Surrogate-model predictions

With ML-r2SCAN+rVV10, we obtain for a film of I$\bar{4}$ Zr$_{3}$Te(100) on P4/mmm FePd(001) a work of separation of 3.6 J/m².
With ML-r2SCAN+rVV10, we obtain for a film of P2$_{1}$/m ZrS$_{3}$(001) on Pnma BaCu$_{2}$Se$_{2}$(001) a work of separation of 0.4 J/m².
Calculations on a film of I4/mmm In(110) on I4/mmm Ba$_{2}$ZrO$_{4}$(001) with ML-r2SCAN+rVV10 (remark: this method failed a lab check: work of separation) yield a work of separation of 0.7 J/m².
With ML-r2SCAN+rVV10, we obtain for a film of I$\bar{4}$2m Cu$_{2}$HgSiTe$_{4}$(110) on I$\bar{4}$2d CuGaTe$_{2}$(110) a work of separation of 0.7 J/m².
Calculations on P21/m TaS3(10-2) on C2/m TiO(20-1) with ML-r2SCAN+rVV10 yield a work of separation of 1.6 J/m².
Calculations on a film of Fm$\bar{3}$m Pd(111) on R$\bar{3}$m RbLuS$_{2}$(0001) with ML-r2SCAN+rVV10 (remark: this method failed a lab check: work of separation) yield a work of separation of 0.5 J/m².
With ML-r2SCAN+rVV10, we obtain for a film of C2/m Ni$_{3}$Sn$_{4}$(100) on R$\bar{3}$m PtTe(0001) a work of separation of 1.5 J/m².
Calculations on Pt$_{3}$Sn(111)/La$_{2}$O$_{3}$(0001) with ML-r2SCAN+rVV10 (remark: this method failed a lab check: a work of adhesion's change between two substrates) yield a work of separation of 1.2 J/m².